The numbers that follow are not calculations or measurements: all are machine-learned estimates of what the specified method would give. Some random noise has been added.

Going by surrogate r2SCAN, the work of separation (relaxed separated slabs minus the joined interface, per unit area, with the impurity on its preferred side) for a film of TiN(001) on OsO2(110) with an amount of N equivalent to 1/2 ML at the interface (remark: not checked against measurements) should be 0.1 J/m2.
Next is TiN(001) bonded to C-terminated W2C(110) with 0.17 ML of B in between (remark: not checked against measurements), where surrogate r2SCAN puts the relaxed work of separation (cost per unit area of detaching the film, with the impurity on the more favourable face) at 1.5 J/m2.
Turning to a layer of Cr(110) on a substrate of TiB(101) with F at a coverage of 0.42 ML sandwiched between them (remark: this method has passed no lab check, and failed one on pairs that react), the surrogate r2SCAN+rVV10 relaxed work of separation (impurity left on the energetically preferred surface) amounts to 1.22 J/m2.
Question: For the CuAu(101)/C49-structured TiSi2(010) boundary decorated with S impurities at 1.1e15 cm⁻² (remark: this method has passed no lab check, and failed one on pairs that react), what is the interfacial work of separation in surrogate r2SCAN+rVV10? Answer: about 0.9 J/m2.
This section concerns the Bi(0001)/MoN-terminated MoN(11-20) interface after the addition of F at 3/4 monolayer coverage (remark: this method has passed no lab check, and failed one on pairs that react), whose relaxed adhesion energy (work per area to split the interface, minimized over which surface keeps the impurity) in surrogate r2SCAN+rVV10 is 0.6 J/m2.
With exchange and correlation described by surrogate r2SCAN+rVV10, the separation energy per unit area (after relaxation, impurity kept on the side that minimizes the energy) for Rh(111) in contact with LaScO3(001) across an interface containing 9.7e14 atoms/cm² of S (remark: this method failed a lab check: a work of adhesion's change between two substrates) is about 0.40 J/m2.
The surrogate r2SCAN value of the separation energy per unit area (after relaxation, impurity kept on the side that minimizes the energy) for In(101) deposited over S at a dose of 8.7e14 cm^-2 on tetragonal zirconia-structured ZrO2(001) (remark: not checked against measurements) is 0.6 J/m2.
Within surrogate r2SCAN, the work of separation for the Bi(0001)-on-W-terminated W2B(001) interface carrying F at 2.29 monolayer coverage (remark: not checked against measurements) comes to 0.3 J/m2.
In the case of Sn(100) on MoO2(100) with 11.0 N atoms per square nanometre where the two meet (remark: this method has passed no lab check, and failed one on pairs that react), the relaxed work of separation (cost per unit area of detaching the film, with the impurity on the more favourable face) from surrogate r2SCAN+rVV10 is 0.57 J/m2.
Surrogate r2SCAN puts the relaxed work of separation (impurity left on the energetically preferred surface) for the Pt(001)/RuO2(110) boundary decorated with 0.62 ML of Zr (remark: not checked against measurements) at 2.44 J/m2.
In the surrogate r2SCAN description of an overlayer of Cu(111) on ZnTiO3(0001) with 13.5 atoms of S per square nanometre at the buried interface (remark: not checked against measurements), the interfacial work of separation (both surfaces relaxed, impurity retained by the one that binds it more strongly) is about 0.0 J/m2.
